All results below come from a machine-learned surrogate that estimates what the named method would give; none is a calculation or measurement. Some random noise has been added.

Applied to In substituting for Si sitting between the YGa (relaxed from COD 2310244) film and the Si(111) surface (remark: an idealized interface), ML-predicted r2SCAN gives the best-site segregation energy as -1.7 eV.
For C on a host lattice site and one O atom in place of a host Ge atom in adjacent positions in the germanium lattice, ML-predicted HSE06 gives the binding energy (drop in energy from two distant neutral defects to one neutral pair) as 0.6 eV.
ML-predicted r2SCAN | N on a host lattice site at the Si(001) face beneath a layer of La (remark: an idealized interface) | segregation energy | about -3.9 eV
ML-predicted r2SCAN predicts the interfacial segregation energy (energy at the preferred interface site, taking the semiconductor interior as zero) for In on a host lattice site at the interface that Si(001) forms with amorphous Nb2O5 (remark: an idealized interface; a learned potential made the glass) to be 0.0 eV.
Using ML-predicted r2SCAN+rVV10, we find that the film-substrate work of separation (including relaxation, with the impurity remaining on the surface where it is more stable) for the interface between Ag(111) and W2C(111) (ζ-Fe2N structure) containing S at a coverage of 0.62 ML (remark: this method has passed no lab check, and failed one on pairs that react) is about 0.97 J/m².
The entry for the nearest-neighbour pair of the F_i defect and the O_As substitutional defect in zinc-blende GaAs (remark: all defects neutral) records the ML-predicted HSE06 defect-pair binding energy as about 2.5 eV.
We report the ML-predicted r2SCAN segregation energy (best interface site versus semiconductor bulk, negative values favour pile-up) for C at an interstitial site at the interface of TiB (relaxed from COD 9008946) on Si(110) (remark: an idealized interface) as -3.28 eV.
In ML-predicted HSE06, the trap binding energy (last interstitial only, all species neutral, positive if trapped) associated with a dopant-vacancy complex of composition SeV in germanium with an extra Zn atom between lattice sites attached is 3.7 eV.
The entry for the Ni(001)-on-In2O3(110) (bixbyite structure) interface carrying 8.3e14 atoms/cm² of Zr (remark: this method failed a lab check: a work of adhesion's change between two substrates) records the ML-predicted r2SCAN+rVV10 relaxed work of adhesion as 3.2 J/m².
Our ML-predicted HSE06 estimate of the binding energy for a defect pair in SiGe (F-43m) with the F-on-Ge substitution next to Zr occupying one Si site (remark: all defects neutral) is about 2.7 eV.
